compound, space group, functional, imaginary part of the interband dielectric function at 0.5 eV
Al1 Ga2 Nb6 Ni27, "P3m1, no. 156", ML-r2SCAN meta-GGA, 43
Cr2 Pt9 V1, "P4/mmm, no. 123", ML-r2SCAN meta-GGA, 99
In1 Mn5 Rh6, "Cmmm, no. 65", ML-r2SCAN meta-GGA, 53
Pt25 Ti3, "P2/m, no. 10", ML-r2SCAN meta-GGA, 159
U2AuFe6, P-3m1, ML-r2SCAN meta-GGA, 85
Cr1 Rh2 Sb1, "I4/mmm, no. 139", ML-r2SCAN meta-GGA, 37
Cu1 Hf1 La1 P3, "P2₁/m, no. 11", ML-r2SCAN meta-GGA, 25
Ag1 Mg15, "P6̄m2, no. 187", ML-r2SCAN meta-GGA, 123
C2 Ga1 Hf2 In1 Ti2, "P2₁/m, no. 11", ML-r2SCAN meta-GGA, 37
Au4 Ge1 Ta1, "Cmmm, no. 65", ML-r2SCAN meta-GGA, 50
Ti2Si2Bi6Ir9Ru5, R3m, ML-r2SCAN meta-GGA, 31
La2B, R-3m, ML-r²SCAN+rVV10, 55
Nb3 Sb3 Sn1 Ti2, "C2/m, no. 12", ML-r2SCAN meta-GGA, 57
Ge4 La2 Sb1 Sn3, "P4̄m2, no. 115", ML-r2SCAN meta-GGA, 87
La2Cu12Sn2IrAu2, P21/m, ML-r2SCAN meta-GGA, 106
Au1 Ir1 Ni2, "P4/mmm, no. 123", ML-r2SCAN meta-GGA, 139
Pd2Ag7, I4/mmm, ML-r2SCAN meta-GGA, 30
Ba4 Cu5 Pt2, "P2/m, no. 10", ML-r2SCAN meta-GGA, 34
Al2 Nb1 Ti3, "P3̄m1, no. 164", ML-r2SCAN meta-GGA, 57
Cu1 Pt9 Ti2, "P4/mmm, no. 123", ML-r2SCAN meta-GGA, 47
Bi1 In1 Li1 Na1, "P4/nmm, no. 129", ML-r2SCAN meta-GGA, 10
Zr2V3Co8Mo3, R-3m, ML-r2SCAN meta-GGA, 102
La3 Sc2 Si12 Zr1, "P6₃/m, no. 176", ML-r2SCAN meta-GGA, 62
Al1 Zn1, "P4/nmm, no. 129", ML-r2SCAN meta-GGA, 84